Estimated by a model fitted to DFT

Task: estimate the ML-estimated r2SCAN+rVV10 result for WB2(0001) [P6_3/mmc] with a Ru5Si3(100) [Pbam] overlayer.
Answer: interfacial work of separation 5.5 J/m2